Surrogate-model predictions for materials that may not exist

Task: estimate the ML-r²SCAN+rVV10 result for the (201) surface plane of YAg2Te3 (C2/m, no. 12).
Answer: surface energy 0.39 J m-2

Task: estimate the ML-r2SCAN meta-GGA result for the (150) surface plane of Sr3Ga4O9 (Cmm2, no. 35).
Answer: surface energy 1.15 J m-2